Estimates for ideal, clean interfaces

We ran ML-r²SCAN+rVV10 on P42/mnm TaO2(100) on top of Pmmn Cu3Sn(100) and found that its work of separation is 0.81 J/m².

We ran ML-r²SCAN+rVV10 on Fm-3m Yb(111) on top of Cmce CoGe2(111) and found that its work of separation is 2.33 J/m².

When Fm-3m Ir2P(110) on top of P42/mnm TiO2(100) is calculated with ML-r²SCAN+rVV10 (remark: this method failed a lab check: work of separation), the work of separation is 0.73 J/m².

We ran ML-r²SCAN+rVV10 on Ba(110) on Ta-ended TaN(0001) (ε-TaN structure) (remark: this method has passed no lab check, and failed one on pairs that react) and found that its work of separation is 2.62 J/m².

When Pm-3m AuZn(110) on top of Fd-3m LuRh2(110) is calculated with ML-r²SCAN+rVV10, the work of separation is 3.26 J/m².

We ran ML-r²SCAN+rVV10 on Cmcm VB(010) on top of P63/mmc PtSn(10-11) and found that its work of separation is 4 J/m².

We ran ML-r²SCAN+rVV10 on P63/mmc WSe2(0001) on top of F-43m GaSb(111)A and found that its work of separation is 0.32 J/m².

We ran ML-r²SCAN+rVV10 on I41md NbAs(001) on top of Pnma ZrPtGe(001) and found that its work of separation is 4.06 J/m².

When P42/mnm MgF2(100) on R-3m Tl2O(0001) is calculated with ML-r²SCAN+rVV10, the work of separation is 0.24 J/m².

When P63/mcm Zr5Al3C(10-11) on top of R-3m NaInS2(10-14) is calculated with ML-r²SCAN+rVV10 (remark: this method failed a lab check: work of separation), the work of separation is 1.98 J/m².

We ran ML-r²SCAN+rVV10 on C2/m Ni3Sn4(001) on Fm-3m Pd(111) and found that its work of separation is 3.34 J/m².

We ran ML-r²SCAN+rVV10 on P6/mmm MgB2(10-10) on P-31c Ti3O(0001) and found that its work of separation is 6.1 J/m².

When I41/amd Sn(100) on Cmcm SnSe(010) is calculated with ML-r²SCAN+rVV10 (remark: this method failed a lab check: work of separation), the work of separation is 0.53 J/m².

We ran ML-r²SCAN+rVV10 on P4/mmm MnIr(110) on top of P21/m Pt6Si5(001) and found that its work of separation is 3.96 J/m².

We ran ML-r²SCAN+rVV10 on P-31m CdAs2O6(10-10) on top of C2/c ZnSiO3(110) and found that its work of separation is 0.9 J/m².

When P63/mcm Hf5Al3N(10-10) on P21/c LaTaO4(100) is calculated with ML-r²SCAN+rVV10 (remark: this method failed a lab check: work of separation), the work of separation is 1.2 J/m².